Calculated results with some random noise added

Task: estimate the approximate HSE06 result for one Y atom in place of a host Hf atom directly beside substitutional Mg on the Hf site in HfO2 (Pca21).
Answer: pair binding energy at total charge -3 -0.4 eV

Q: What does approximate HSE06 give for Si on C's site next to a vacancy of C in 4H-SiC (remark: Si_C–v_C can rearrange into a lower defect)?
A: The complex binding energy with E_F at the valence band's top is -0.23 eV.

Task: estimate the approximate HSE06 result for a complex of Be on the Ga site and a Li atom at an interstitial site in wurtzite GaN.
Answer: binding energy (positive if they attract) (Be_Ga(-1) + Li_i(+1) → Be_Ga–Li_i(0)) 0.61 eV

Task: estimate the approximate HSE06 result for Y on the Al sublattice paired with the Ga-on-Al substitution at nearest-neighbour distance in wurtzite AlN (P63mc).
Answer: binding energy (positive if they attract) (Ga_Al(0) + Y_Al(0) → Ga_Al–Y_Al(0)) 0.22 eV